Surrogate-model predictions

Task: estimate the ML-HSE06 result for a pair made of a W atom occupying a Zn lattice site and a Li atom occupying a Zn lattice site in zinc-blende ZnS.
Answer: association energy for neutral pair from neutral constituents (energy released on pairing) 2.58 eV

Task: estimate the ML-HSE06 result for a pair made of H at an interstitial site and a Ti atom occupying a Hf lattice site in monoclinic HfO2 (P21/c) (remark: shallow levels aren't counted).
Answer: (2−/3−) CTL above the VBM 5.58 eV

Task: estimate the ML-estimated HSE06 result for a pair made of a N atom occupying an O lattice site and an As atom occupying an O lattice site in cubic In2O3.
Answer: association energy for (As_O-N_O)^{2+} from As_O^{+} + N_O^{+} (energy released on pairing) 2.61 eV

Q: What does ML-predicted HSE06 give for Be on Sn's site next to interstitial Li in alpha-SnO (P4/nmm) (remark: shallow levels aren't counted)?
A: The (+/−) CTL above the VBM is 0.28 eV.

Task: estimate the ML-predicted r2SCAN result for migration of the Ta interstitial in GaN (1+ charge state).
Answer: migration barrier 1.39 eV

Q: What does ML-predicted HSE06 give for a pair made of a N atom occupying a C lattice site and a Cl atom occupying a C lattice site in 4H-SiC (P63mc) (remark: shallow levels aren't counted)?
A: The (0/−) CTL above the VBM is 3.11 eV.

Task: estimate the ML-predicted HSE06 result for a pair made of Co at an interstitial site and an Al atom occupying a Ga lattice site in beta-Ga2O3 (C2/m).
Answer: association energy for (Al_Ga-Co_i)^{2+} from Al_Ga^{0} + Co_i^{2+} (energy released on pairing) -0.04 eV

Task: estimate the ML-estimated HSE06 result for a pair made of an Y atom occupying a Si lattice site and an Al atom occupying a Si lattice site in beta-Si3N4 (P63/m).
Answer: association energy for (Al_Si-Y_Si)^{0} from Al_Si^{0} + Y_Si^{0} (energy released on pairing) 0.52 eV

Task: estimate the ML-estimated HSE06 result for a pair made of F at an interstitial site and a Sb atom occupying a Si lattice site in α-quartz SiO2 (P3221).
Answer: association energy for (Sb_Si-F_i)^{0} from Sb_Si^{+} + F_i^{-} (energy released on pairing) 2.09 eV

Task: estimate the ML-estimated HSE06 result for a pair made of a Zn atom occupying a Si lattice site and a Sb atom occupying a Ge lattice site in zinc-blende Si0.5Ge0.5 (ordered alloy structure).
Answer: association energy for Fermi level in the middle of the gap (energy released on pairing) 0.96 eV

Q: What does ML-HSE06 give for a pair made of a W atom occupying a Ga lattice site and a Te atom occupying an As lattice site in GaAs?
A: The association energy for (Te_As-W_Ga)^{+} from Te_As^{+} + W_Ga^{0} (energy released on pairing) is 0.31 eV.

Q: What does estimated HSE06 give for a pair made of a Mo atom occupying a Sc lattice site and an As atom occupying a Sc lattice site in bixbyite Sc2O3?
A: The association energy for (As_Sc-Mo_Sc)^{+} from As_Sc^{0} + Mo_Sc^{+} (energy released on pairing) is 0.5 eV.

Q: What does ML-estimated r2SCAN give for migration of the Ta interstitial in bulk 2H-MoS2 (P63/mmc) (1+ charge state)?
A: The migration barrier is 1.47 eV.

Task: estimate the ML-estimated HSE06 result for a pair made of a W atom occupying an Al lattice site and a Ga atom occupying an Al lattice site in AlN (remark: shallow levels aren't counted).
Answer: (3+/2+) CTL above the VBM 1.58 eV

Task: estimate the surrogate HSE06 result for Y on Hf's site next to a vacancy of Si in HfSiO4 (I41/amd).
Answer: association energy for (Y_Hf-V_Si)^{-} from Y_Hf^{-} + V_Si^{0} (energy released on pairing) 0.29 eV

Q: What does ML-predicted HSE06 give for Sc on Sn's site next to Ta on Sn's site in rutile SnO2 (P42/mnm)?
A: The association energy for Fermi level at the conduction band minimum (energy released on pairing) is 0.74 eV.